Task: estimate the ML-r2SCAN+rVV10 result for GaC6H2O4Br2·2H2O (P-1, No. 2).
Answer: effective hole mass 5.1 m₀

Task: estimate the ML-r²SCAN result for Ca2MgTeO6 (C2/m, No. 12).
Answer: effective hole mass 2.20 m₀